As1 Ge2 La6 S3 (C2/m, No. 12) | ML-r2SCAN+rVV10 | enthalpy of formation: -1.89 eV atom⁻¹
Cu3 Pd1 Se4 Ti1 (P$\bar{4}$3m, No. 215) | ML-r²SCAN | enthalpy of formation: -0.50 eV atom⁻¹
Br1 Co1 O3 (R3, No. 146) | ML-r²SCAN | enthalpy of formation: -0.35 eV atom⁻¹
Al3 Ca16 Ga1 P12 (I4/m, No. 87) | ML-r²SCAN | enthalpy of formation: -1.20 eV atom⁻¹
In3 La6 Mg20 (R$\bar{3}$m, No. 166) | ML-r²SCAN | enthalpy of formation: -0.20 eV atom⁻¹
Mg4 Sr1 (I4/m, No. 87) | ML-r²SCAN | enthalpy of formation: 0.00 eV atom⁻¹
Co4 Ga8 Mg1 (Cm, No. 8) | ML-r²SCAN | enthalpy of formation: -0.14 eV atom⁻¹
Al1 H6 Li2 Na1 (R3, No. 146) | ML-r²SCAN | enthalpy of formation: -0.32 eV atom⁻¹